{"formula": "Lu₃Si₅/H-terminated diamond (110)", "xc": "ML-r2SCAN with HSE06 band edges", "remark": "this method failed a lab check", "Ec − EF at the interface [eV]": 4.78}
{"formula": "amorphous Si79Sc21 oxynitride with 35% N", "xc": "an ML model of a learned potential", "mass density (ρ) [g cm⁻³]": 2.82}
{"formula": "orthorhombic ZrSnS₃(0 0 1) surface", "sg": "No. 62", "xc": "ML-r2SCAN+rVV10", "ionization potential [eV]": 5.73}
{"formula": "orthorhombic Ca₄Cl₂Co₂O₁₁", "sg": "No. 69", "xc": "ML-r2SCAN+U", "average electron effective mass [mₑ]": 1.95}
{"formula": "triclinic Nd₂Y₂Ga₃BN₈", "sg": "No. 2", "xc": "ML-TASK", "remark": "4f levels left out", "predicted band-gap energy [eV]": 2.87}
{"formula": "non-crystalline Te-As (28 at.% As, balance Te)", "xc": "ML-r²SCAN", "remark": "a learned potential made the glass", "static dielectric constant": 30.2}
{"formula": "cubic cadmium(II) sulfide (CdS)", "sg": "No. 225", "case": "(1 1 0) facet", "xc": "ML-RPBE", "H adsorption energy (RPBE) [eV]": 0.58}
{"formula": "rhombohedral ScTiCr₄", "sg": "No. 166", "xc": "ML-r²SCAN", "compression modulus [GPa]": 91}
{"formula": "tetragonal Ca₂GdNiAgN₂", "sg": "No. 123", "xc": "ML-r²SCAN", "predicted band-gap energy [eV]": 0.00}
{"formula": "Fe2RhHfO6", "sg": "R-3m", "xc": "ML-r²SCAN", "remark": "without LO-TO splitting", "highest phonon wavenumber at q = 0 (without LO–TO splitting) [cm⁻¹]": 699}
{"formula": "monoclinic SrZn₂(AsO₄)₂", "sg": "No. 14", "case": "N_{O}", "xc": "ML-HSE", "remark": "further charges may be stable", "(+/0) level relative to the valence band maximum [eV]": 1.16}
{"formula": "amorphous Zn52Ga28Fe20 oxide", "xc": "ML-r²SCAN", "remark": "a learned potential made the glass", "static dielectric constant": 12.7}